Values estimated by a neural network for materials that may not exist (not simulated directly):

We ran ML-r2SCAN+rVV10 on Pt₇IrSn₈La₈ [P3̄, trigonal] and found that its lowest plasma frequency ωp is 1.86 eV.
When In₂Tl₂Sr [P2₁/m, monoclinic] is calculated with ML-r²SCAN, the lowest plasma frequency ωp is 2.71 eV.
We ran ML-r²SCAN on PdMg₃Sc₄ [P4/mmm, tetragonal] and found that its lowest plasma frequency ωp is 3.16 eV.
When Ti11Nb4B20 [Immm] is calculated with ML-r²SCAN, the lowest plasma frequency ωp is 2.79 eV.
We ran ML-r²SCAN on Ag₂PdY [Cmcm, orthorhombic] and found that its lowest plasma frequency ωp is 3.45 eV.
When NbMo2 [I4/mmm] is calculated with ML-r²SCAN, the lowest plasma frequency ωp is 6.89 eV.
When MnRu3Ge2 [Cmmm] is calculated with ML-r²SCAN, the lowest plasma frequency ωp is 2.70 eV.
We ran ML-r²SCAN on YZr2Pd9 [P4/mmm] and found that its lowest plasma frequency ωp is 3.26 eV.